Pd1 Sc1 Zn1 Zr1 in P4mm, #99 | ML-r²SCAN | plasma frequency 3.9 eV